Crystal, Symmetry, Theory, Remark, Predicted band gap [eV]
BaGdO, No. 11, ML-HSE06 hybrid DFT, -, 0.00
CuPbO2, No. 194, ML-HSE06 hybrid DFT, -, 1.85
Na4HgAs2, No. 166, ML-HSE06 hybrid DFT, -, 1.25
CuCdSi3As5, Fdd2, ML-HSE06 hybrid DFT, -, 0.96
NaLi3SiO4, I41/a, ML-HSE06 hybrid DFT, -, 6.46
Li3CuH6, R3m, ML-HSEsol, -, 2.61
W17SeS36, No. 187, ML-HSE06+D3, -, 1.18
TlGe2, No. 63, ML-HSE06 hybrid DFT, -, 0.00
BaAs4O10, No. 139, ML-HSE06 hybrid DFT, -, 4.00
As8H4AgN4NiS4, No. 131, ML-HSE06 hybrid DFT, -, 0.21
Nb9Ga6Fe8B8C6, No. 162, ML-HSE06 hybrid DFT, -, 0.00
Ra2AmNbO6, No. 87, ML-GW (G0W0 from r2SCAN), -, 1.91
La3CNS, No. 156, ML-HSEsol, -, 0.51
K10P2W3O6F28, Ama2, ML-HSE06 hybrid DFT, -, 4.00
Na3Ca2Y15Cd3Ag2O30, No. 88, ML-HSE06 hybrid DFT, -, 3.60
BaTe5At9Au, No. 186, ML-HSE06 hybrid DFT, -, 0.97
Ca2Tc3O8, No. 1, ML-GW (G0W0 from r2SCAN), -, 2.12
ScAuSe2S, P-6, ML-HSE06 hybrid DFT, -, 0.59
AsLiN2, No. 122, ML-GW (G0W0 from r2SCAN), -, 5.14
YPdRuO5, No. 11, ML-HSE06 hybrid DFT, -, 1.13
CoInFeNbO6, No. 1, ML-HSE06 hybrid DFT, -, 2.26
ZrCaPo3, No. 63, ML-HSE06 hybrid DFT, -, 0.00
Nd3Ga5SiO14, P3, ML-HSE06 hybrid DFT, 4f levels left out, 5.51
Zn4Sr5Te3O18, No. 8, ML-HSE06 hybrid DFT, -, 2.96
Gd14U7Ge3N32, No. 146, ML-DD-r2SCANH with spin-orbit coupling, -, 2.12
Hg4GaAl5S12, No. 156, ML-HSE06 hybrid DFT, -, 1.75
CaLa2ThN4, No. 139, ML-HSE06 hybrid DFT, -, 0.94
MnHC6SO4F, C2/c, ML-HSE06 hybrid DFT, -, 3.85
ZrAs2O7, P63/m, ML-G0W0 with spin-orbit coupling, -, 7.41
Cs2IrIClF4, No. 12, ML-HSE06 hybrid DFT, -, 1.61
Cs2KPu3O12, R-3m, ML-HSE06 hybrid DFT, -, 2.62
ZnCrTeO6, No. 163, ML-HSE06 hybrid DFT, -, 2.35